Estimated by a model fitted to DFT

rhombohedral Ga2O3(10-11) covered by TaSb2(001) | surrogate r2SCAN+rVV10 (remark: this method failed a lab check: work of separation) | work of separation 2.34 J/m²
LaVO4(010) covered by TaRu(110) | surrogate r2SCAN+rVV10 (remark: this method failed a lab check: work of separation) | work of separation 1.98 J/m²
P63/mmc Tc(0001) on C2/c ZnSiO3(110) | surrogate r2SCAN+rVV10 (remark: this method failed a lab check: work of separation) | work of separation 1.77 J/m²
LaMg2(100) covered by ScAl3(100) | surrogate r2SCAN+rVV10 | work of separation 2.01 J/m²